Zr2PdIn (P4/mmm); ML-DFT-r2SCAN; real dielectric function ε1(633 nm): -1.9
Sc6Mo5Pd (Cmmm); ML-DFT-r2SCAN; real dielectric function ε1(633 nm): -4.3
Sc2NiIr (P4/mmm); ML-DFT-r2SCAN; real dielectric function ε1(633 nm): -4.0
Zr4Ni3Ta (Pmm2); ML-DFT-r2SCAN; real dielectric function ε1(633 nm): -3.6